formula  theory  remark  result
CdSe/GaAs0.625Sb0.375 on GaAs(001)  ML-HSE06 with spin–orbit coupling  this method failed a lab check  conduction-band edge of GaAs₀.₆₂₅Sb₀.₃₇₅ above that of CdSe 0.7 eV
GaAs0.4375P0.5625/GaP on GaAs(001)  ML-HSE06 with spin–orbit coupling  this method failed a lab check  conduction-band edge of GaP above that of GaAs₀.₄₃₇₅P₀.₅₆₂₅ -0.2 eV
In₀.₄₃₇₅Ga₀.₅₆₂₅As₀.₆₂₅P₀.₃₇₅/AlₓGa₁₋ₓAs (x = 0.125) interface, strained to GaAs (001)  ML-HSE06 with spin–orbit coupling  this method failed a lab check  conduction-band edge of Al₀.₁₂₅Ga₀.₈₇₅As above that of In₀.₄₃₇₅Ga₀.₅₆₂₅As₀.₆₂₅P₀.₃₇₅ 0.2 eV
In₀.₁₈₇₅Al₀.₄₃₇₅Ga₀.₃₇₅As₀.₃₇₅Sb₀.₆₂₅/In₀.₁₂₅Al₀.₈₇₅As₀.₃₇₅Sb₀.₆₂₅ interface, strained to GaSb (001)  ML-HSE06 with spin–orbit coupling  this method failed a lab check  conduction-band edge of In₀.₁₂₅Al₀.₈₇₅As₀.₃₇₅Sb₀.₆₂₅ above that of In₀.₁₈₇₅Al₀.₄₃₇₅Ga₀.₃₇₅As₀.₃₇₅Sb₀.₆₂₅ 0.3 eV